Learned estimates of DFT results for materials that may not exist:

Within ML-r²SCAN+rVV10, Sr2YInTe5 [Cmc21] is found to have a mean lattice thermal conductivity with one isotope of each element at 300 K by the Boltzmann equation in r2SCAN of 1.0 W/(m K).